# Machine-learning estimates for materials that may not exist (not first-principles results)

TaPdP in Pnma, Pd and Ta on each other's sites, charge: 0 by ML-r2SCAN -> energy to exchange two nearby atoms 2.10 eV
amorphous BaO/1L WS2 heterojunction by ML-r2SCAN with hybrid band edges (remark: a learned potential made the glass; this method failed a lab check) -> electron barrier 2.38 eV
Mn3NiRh2 in Cmmm by ML-HSE06 -> predicted band gap 0.00 eV
K2Pt(NO2)3Cl3 in P21/m, interstitial O by ML-HSE06 (remark: further charges may be stable) -> transition level above valence band (+1/0) 0.73 eV
AgBa2Bi4TbZn3 in Pm by ML-r2SCAN -> plasma frequency 1.42 eV
CaHg2O2 in C2/m by ML-r2SCAN -> shear modulus 21.0 GPa
RhGa/Si (100) Schottky junction, with segregated Mo by ML-r2SCAN with HSE06 band edges (remark: this method failed a lab check) -> electron barrier 0.62 eV
ordered BaZr0.2Ti0.8O3 in Cmm2, missing titanium atom by ML-HSE06 (remark: further charges may be stable) -> transition level above valence band (+1/0) 0.83 eV
C19H16FeOS in P1 by ML-r2SCAN+rVV10 -> energy of formation 0.00 eV per atom
BiMgSbSr2 in Cmc2_1, missing strontium atom, growth conditions most conducive to defect formation by ML-r2SCAN+rVV10 with HSE06 band edges (remark: further charges may be stable) -> formation energy with Fermi level in mid gap 1.57 eV
TlCl3 in P6/mmm, (10-10) surface, from the bulk band edges by ML-HSE06 -> ionization potential 8.85 eV
rhombohedral CuAlO2 (01-12) contacted by hexagonal Ti2GaC (0001) by ML-r2SCAN+rVV10 with HSE06 band edges (remark: this method failed a lab check) -> electron barrier 1.34 eV
Mn3Rh4 in C2/m, (010) surface by ML-RPBE -> adsorption energy of OOH by RPBE 2.87 eV
a-Zr29.8Hf5.3O54.5N10.4 by ML-r2SCAN+rVV10 (remark: a learned potential made the glass) -> density 6.19 g/cm³
Bi2Si2Zn(100) surface in I4_1/amd by ML-r2SCAN+rVV10 -> surface energy 0.58 J/m²
O6SY2(20-1) surface in C2/c, from the bulk band edges by ML-HSE06 -> ionization potential 7.96 eV
Cr6NiS9Se4Zn3 in P2_1/c by ML-r2SCAN, averaged at 300 K, over all directions -> mean hole mass 1.60 mₑ
Tl6OCl4 in P4/mnc, (101) surface, from the bulk band edges by ML-r2SCAN+rVV10 -> ionization potential 5.16 eV
spinel Mg2GeO4 (110) with a cubic CrN (100) overlayer by ML-r2SCAN+rVV10 (remark: this method failed a lab check) -> work of separation 1.65 J/m²
Cs3AuGe4 in Pmmn by ML-r2SCAN -> mean lattice thermal conductivity with one isotope of each element at 300 K by the Boltzmann equation in r2SCAN 0.45 W/(m K)
AgF6GeNa in P312 by ML-r2SCAN -> hole mass 15.7 m_e
CuAu (101)/Sr-ended SrVO3 (001) (cubic perovskite structure) by ML-r2SCAN+rVV10 (remark: this method failed a lab check) -> work of separation 1.07 J/m²
amorphous P23Si18Se24Te35 by ML-r2SCAN+rVV10 (remark: a learned potential made the glass) -> formation energy -0.05 eV/atom
Fm-3m Ag(110) on Pm-3m TmRu(110) by ML-r2SCAN+rVV10 (remark: this method failed a lab check) -> work of separation 2.68 J/m²